Estimated by a model fitted to DFT

A silver–sodium defect pair (Ag_Si–Naᵢ) in diamond cubic Si was studied in ML-predicted hybrid DFT (HSE06) (remark: shallow levels aren't counted), where its transition level above valence band (-1/-2) equals 1.14 eV.
Ptᵢ migration in corundum Al₂O₃ (+1 charge state) was studied in surrogate hybrid DFT (HSE06), where its migration barrier equals 1.94 eV.
A carbon–sodium defect pair (C_O–Na_Hf) in monoclinic HfO₂ was studied in ML-predicted hybrid DFT (HSE06), where its binding energy (positive if they attract) (C_O(0) + Na_Hf(-3) → C_O–Na_Hf(-3)) equals 0.59 eV.
Within ML-estimated hybrid DFT (HSE06), a sodium–chromium defect pair (Na_Ga–Crᵢ) in hexagonal GaN is found to have a binding energy (positive if they attract) (Na_Ga(-2) + Cr_i(+2) → Na_Ga–Cr_i(0)) of 2.93 eV.
Diffusion of the Mg_C-V_C complex in 3C-SiC (-2 charge state) was studied in ML-hybrid DFT (HSE06), where its migration barrier equals 4.97 eV.